At the ML-r2SCAN+rVV10 level, amorphous La53Ti32Si15 oxide (remark: a learned potential made the glass) shows a mass density of 5.16 g/cm^3. According to ML-r2SCAN+rVV10, amorphous Hf48Ta31Te21 oxide (remark: a learned potential made the glass) has a mass density of 7.83 g/cm^3. At the ML-r2SCAN+rVV10 level, a-(SnO₂)₀.₆₄₁(SiO₂)₀.₂₅₄(B₂O₃)₀.₁₀₅ (remark: a learned potential made the glass) shows a mass density of 4.80 g/cm^3. According to ML-r2SCAN meta-GGA, amorphous Nb39B35Fe15P11 (remark: a learned potential made the glass) has a mass density of 7.07 g/cm^3. According to ML-r2SCAN+rVV10, amorphous Ni79Zn21 oxide (remark: a learned potential made the glass) has a mass density of 5.69 g/cm^3. At the ML-r2SCAN+rVV10 level, a-Hf₁₅Sb₂₅Se₆₀ (remark: a learned potential made the glass) shows a mass density of 6.10 g/cm^3. At the ML-r2SCAN+rVV10 level, amorphous Ag30In16S33Se21 (remark: a learned potential made the glass) shows a mass density of 5.80 g/cm^3. According to ML-r2SCAN+rVV10, a-Hf₀.₆₂Sc₀.₃₈O₁.₀₂₁N₀.₅₂₆ (remark: a learned potential made the glass) has a mass density of 7.83 g/cm^3. At the ML-r2SCAN meta-GGA level, Co₆₀Ta₃₂B₈ amorphous alloy (remark: a learned potential made the glass) shows a mass density of 12.51 g/cm^3. According to ML-r2SCAN meta-GGA, amorphous Fe55Co34Hf11 (remark: a learned potential made the glass) has a mass density of 9.26 g/cm^3. At the ML-r2SCAN+rVV10 level, a-Te₉₀S₁₀ (at.%) (remark: a learned potential made the glass) shows a mass density of 5.53 g/cm^3. According to ML-r2SCAN+rVV10, amorphous Mg62Al38 oxide (remark: a learned potential made the glass) has a mass density of 3.00 g/cm^3. According to ML-r2SCAN+rVV10, a-Zr₀.₉Hf₀.₁O₁.₇₆₉N₀.₁₅₄ (remark: a learned potential made the glass) has a mass density of 5.94 g/cm^3. According to ML-r2SCAN meta-GGA, amorphous Fe71Ti16Al13 (remark: a learned potential made the glass) has a mass density of 6.50 g/cm^3. According to ML-r2SCAN+rVV10, amorphous As21Ni2Se77 (remark: a learned potential made the glass) has a mass density of 4.33 g/cm^3. According to ML-r2SCAN+rVV10, a-(Ga₂O₃)₀.₅₀₅(In₂O₃)₀.₃₃(ZnO)₀.₁₆₅ (remark: a learned potential made the glass) has a mass density of 5.92 g/cm^3. At the ML-r2SCAN+rVV10 level, amorphous Hf45Al30Cu25 oxide (remark: a learned potential made the glass) shows a mass density of 7.20 g/cm^3. At the ML-r2SCAN+rVV10 level, amorphous La58Te42 oxide (remark: a learned potential made the glass) shows a mass density of 5.81 g/cm^3. At the ML-r2SCAN+rVV10 level, a-(ZrO₂)₀.₄₇₄(SiO₂)₀.₄₇₄(Y₂O₃)₀.₀₅₃ (remark: a learned potential made the glass) shows a mass density of 4.00 g/cm^3. At the ML-r2SCAN+rVV10 level, a-(GeO₂)₀.₆₂(SnO₂)₀.₃₈ (remark: a learned potential made the glass) shows a mass density of 4.90 g/cm^3. At the ML-r2SCAN+rVV10 level, a-(ZrO₂)₀.₈(ZnO)₀.₂ (remark: a learned potential made the glass) shows a mass density of 5.55 g/cm^3. At the ML-r2SCAN+rVV10 level, a-Sb₃₄Te₁₉Se₂₂S₂₅ (remark: a learned potential made the glass) shows a mass density of 4.96 g/cm^3. According to ML-r2SCAN+rVV10, a-(SnO₂)₀.₇₅₉(SiO₂)₀.₂₁₅(In₂O₃)₀.₀₂₆ (remark: a learned potential made the glass) has a mass density of 5.67 g/cm^3. According to ML-r2SCAN+rVV10, a-(Nb₂O₅)₀.₇₉(Li₂O)₀.₂₁ (remark: a learned potential made the glass) has a mass density of 4.18 g/cm^3. At the ML-r2SCAN+rVV10 level, a-(HfO₂)₀.₄₁₁(WO₃)₀.₂₈₁(TiO₂)₀.₂₂₇(Ga₂O₃)₀.₀₈₁ (remark: a learned potential made the glass) shows a mass density of 6.60 g/cm^3. At the ML-r2SCAN+rVV10 level, a-(La₂O₃)₀.₆₈₄(SiO₂)₀.₂₀₅(ZnO)₀.₀₈₅(Ga₂O₃)₀.₀₂₆ (remark: a learned potential made the glass) shows a mass density of 5.91 g/cm^3. According to ML-r2SCAN+rVV10, a-Ge₄₆As₂₂Se₃₂ (remark: a learned potential made the glass) has a mass density of 4.86 g/cm^3. According to ML-r2SCAN+rVV10, amorphous Co41Si34B25 oxide (remark: a learned potential made the glass) has a mass density of 3.09 g/cm^3. At the ML-r2SCAN meta-GGA level, Ti₄₉Ni₂₇Ta₂₄ amorphous alloy (remark: a learned potential made the glass) shows a mass density of 8.83 g/cm^3. At the ML-r2SCAN+rVV10 level, amorphous Si73Cu13Ca14 oxide (remark: a learned potential made the glass) shows a mass density of 2.65 g/cm^3. At the ML-r2SCAN+rVV10 level, a-(TeO₂)₀.₆₈₉(GeO₂)₀.₁₈₁(Nb₂O₅)₀.₀₇₉(In₂O₃)₀.₀₅₁ (remark: a learned potential made the glass) shows a mass density of 5.29 g/cm^3. At the ML-r2SCAN+rVV10 level, a-Si₀.₆₉Na₀.₃₁O₀.₉₃₄N₀.₄ (remark: a learned potential made the glass) shows a mass density of 2.55 g/cm^3.